crystal  symmetry  functional  energy of formation [eV per atom]
NiRbGe  Pnma  ML-DFT-r2SCAN  -0.1